1. ZnFeGa3O7 (space group #35): ML-r2SCAN meta-GGA max. e31,f (clamped film) 0.244 C/m2
2. V2N4S13 (space group C2/m): ML-r2SCAN+rVV10 shifted to the HSE06 gap estimated absorption threshold measured from the band-gap energy 0.090 eV
3. Ni2TeSe (space group #8): ML-r2SCAN meta-GGA ε1 at 633 nm -7.8
4. MnCu(TeO3)2 (space group #51): ML-r2SCAN shifted to the HSE06 gap absorption coefficient at 589 nm from direct transitions 0.1 per μm
5. Cs2Ba3Sn2Po2Pt (space group #71): ML-r2SCAN+rVV10 and r2SCAN binding energy of the hole polaron 20.5 meV
6. Sr5CaSe3S3 (space group #55): ML-r2SCAN+rVV10 estimated minimum direct band gap with spin-orbit coupling 2.61 eV
7. LaTlAg2S2O9 (space group Pm): ML-r2SCAN meta-GGA cohesive energy with SOC 4.56 eV per atom
8. MnGa2Se4 (space group #227): ML-r2SCAN shifted to the HSE06 gap static refractive index n(0) 2.93
9. Ti2Ga5P12W3O48 (space group #6): ML-r2SCAN+U shifted to the HSE06 gap ideal PCE at 0.5 μm absorber thickness (direct transitions only) 10.7 %
10. YTi2Fe9 (space group #166): ML-r2SCAN meta-GGA reflectance at 650 nm 59.7 %
11. Y4TlAg3SnO10 (space group P-1): ML-r2SCAN+rVV10 V/N 15.3 Å^3/atom
12. Be2InPN4 (space group #14): ML-r2SCAN meta-GGA theoretical density 4.80 g/cm3